Predictions of a model fitted to DFT for real and hypothetical materials (not calculations).

When Tl2Zn7Si2S8 (space group Cm) is calculated with ML-HSEsol, the static dielectric constant is 14.
We ran ML-r2SCAN+rVV10 on the (211) surface of Sc9Te6AsP2S3 (space group I4132) and found that its surface energy is 0.8 J/m².
We ran ML-r2SCAN+rVV10 with HSE06 band edges on cubic SrTiO3 (110) covered by ferroelectric orthorhombic ZrO2 (100) and found that its valence offset (film less substrate) is -0.4 eV.
We ran ML-r²SCAN on crystalline TaAlN2/a-HfO2 (remark: a learned potential made the glass; this method failed a lab check) and found that its effective work function is 3.9 eV.